ML-r²SCAN+rVV10 gives PtTeICl (space group P21/m) an average lattice thermal conductivity κL at 300 K without isotope scattering (Boltzmann transport equation, r2SCAN) of 2.7 W m⁻¹ K⁻¹.
ML-r²SCAN gives Al2K2Te3S (space group C2) an average lattice thermal conductivity κL at 300 K without isotope scattering (Boltzmann transport equation, r2SCAN) of 0.6 W m⁻¹ K⁻¹.
ML-r²SCAN+rVV10 gives Ag9AlS6 (space group P21/m) (temperature: 300) an average lattice thermal conductivity κL at 300 K without isotope scattering (Boltzmann transport equation, r2SCAN) of 0.28 W m⁻¹ K⁻¹.
ML-r²SCAN+U gives AgSn2P3O12 (space group R-3) (calculated at 300 K) a phonon thermal conductivity of the isotopically pure crystal of 1.3 W m⁻¹ K⁻¹.
ML-r²SCAN predicts that BaBOF3 (space group P21/c) (calculated at 300 K) has a phonon thermal conductivity of the isotopically pure crystal of 1.8 W m⁻¹ K⁻¹.
ML-r²SCAN+rVV10 gives Cs2GeTe3 (space group C2/m) (calculated at 300 K) a phonon thermal conductivity of the isotopically pure crystal of 0.29 W m⁻¹ K⁻¹.
ML-r²SCAN predicts that AlAsO4 (space group P3121) (at 300 K) has a phonon thermal conductivity of the isotopically pure crystal of 5 W m⁻¹ K⁻¹.
ML-r²SCAN predicts that Ga7Cd8ScP8S8 (space group P1) has an average lattice thermal conductivity κL at 300 K without isotope scattering (Boltzmann transport equation, r2SCAN) of 7 W m⁻¹ K⁻¹.
ML-r²SCAN+rVV10 predicts that Ga2BeGeN4 (space group I-4) has an average lattice thermal conductivity κL at 300 K without isotope scattering (Boltzmann transport equation, r2SCAN) of 94 W m⁻¹ K⁻¹.
ML-r²SCAN+U predicts that ordered Zn17.5Cd2.5O19 (space group Pm) (calculated at 300 K) has a phonon thermal conductivity of the isotopically pure crystal of 7 W m⁻¹ K⁻¹.
ML-r²SCAN+U gives NaMgMn2H2P3O12 (space group C2/c) (calculated at 300 K) a phonon thermal conductivity of the isotopically pure crystal of 2.7 W m⁻¹ K⁻¹.
ML-r²SCAN predicts that RhGaCa2S5 (space group R-3) (calculated at 300 K) has a phonon thermal conductivity of the isotopically pure crystal of 1.7 W m⁻¹ K⁻¹.
ML-r²SCAN gives LiInS2 (space group Pna21) an average lattice thermal conductivity κL at 300 K without isotope scattering (Boltzmann transport equation, r2SCAN) of 7 W m⁻¹ K⁻¹.
ML-r²SCAN+rVV10 gives In2NaKCl8 (space group I-4) (calculated at 300 K) a phonon thermal conductivity of the isotopically pure crystal of 0.4 W m⁻¹ K⁻¹.
ML-r²SCAN+rVV10 gives half-Heusler RhZrSb an average lattice thermal conductivity κL at 300 K without isotope scattering (Boltzmann transport equation, r2SCAN) of 22 W m⁻¹ K⁻¹.
ML-r²SCAN gives Gd3Sc13O24 (space group C2) (calculated at 300 K) a phonon thermal conductivity of the isotopically pure crystal of 8 W m⁻¹ K⁻¹.
ML-r²SCAN+rVV10 predicts that LiBaSb (space group P63/mmc) (at 300 K) has a phonon thermal conductivity of the isotopically pure crystal of 4 W m⁻¹ K⁻¹.
ML-r²SCAN+rVV10 predicts that HfScAgS4 (space group Imma) has an average lattice thermal conductivity κL at 300 K without isotope scattering (Boltzmann transport equation, r2SCAN) of 2.7 W m⁻¹ K⁻¹.
ML-r²SCAN+rVV10 predicts that Pt2FrTe3 (space group R-3m) (calculated at 300 K) has a phonon thermal conductivity of the isotopically pure crystal of 1.7 W m⁻¹ K⁻¹.
ML-r²SCAN predicts that Ni2LiO2I (space group P6222) (calculated at 300 K) has a phonon thermal conductivity of the isotopically pure crystal of 5 W m⁻¹ K⁻¹.
ML-r²SCAN+U gives Ni5OF8 (space group C2/m) (at 300 K) a phonon thermal conductivity of the isotopically pure crystal of 9 W m⁻¹ K⁻¹.
ML-r²SCAN gives YAs5O14 (space group Pnma) an average lattice thermal conductivity κL at 300 K without isotope scattering (Boltzmann transport equation, r2SCAN) of 6 W m⁻¹ K⁻¹.
ML-r²SCAN gives K2Ca2C3O9 (space group R3) (calculated at 300 K) a phonon thermal conductivity of the isotopically pure crystal of 0.9 W m⁻¹ K⁻¹.
ML-r²SCAN+rVV10 gives HgAgPO4 (space group P-421m) (calculated at 300 K) a phonon thermal conductivity of the isotopically pure crystal of 1.2 W m⁻¹ K⁻¹.
ML-r²SCAN gives HfMgSi3O9 (space group P-6c2) (calculated at 300 K) a phonon thermal conductivity of the isotopically pure crystal of 5 W m⁻¹ K⁻¹.
ML-r²SCAN predicts that rubidium tetrachloropalladate (space group P4/ncc) (calculated at 300 K) has a phonon thermal conductivity of the isotopically pure crystal of 0.6 W m⁻¹ K⁻¹.
ML-r²SCAN+U predicts that VAlAsO6 (space group P42nm) (calculated at 300 K) has a phonon thermal conductivity of the isotopically pure crystal of 24 W m⁻¹ K⁻¹.
ML-r²SCAN predicts that Cd3Zn6Ca2Ba2S13 (space group P21) has an average lattice thermal conductivity κL at 300 K without isotope scattering (Boltzmann transport equation, r2SCAN) of 1.3 W m⁻¹ K⁻¹.
ML-r²SCAN+rVV10 gives Na6CoSe4 (space group P63mc) (at 300 K) a phonon thermal conductivity of the isotopically pure crystal of 1.2 W m⁻¹ K⁻¹.
ML-r²SCAN+rVV10 predicts that Ba2Lu2S5 (space group C2/m) (at 300 K) has a phonon thermal conductivity of the isotopically pure crystal of 3.2 W m⁻¹ K⁻¹.
ML-r²SCAN gives BiAlO3 (space group R3c) (at 300 K) a phonon thermal conductivity of the isotopically pure crystal of 5 W m⁻¹ K⁻¹.
ML-r²SCAN predicts that Mo6Ra3As4P2O36 (space group P21/c) (calculated at 300 K) has a phonon thermal conductivity of the isotopically pure crystal of 0.9 W m⁻¹ K⁻¹.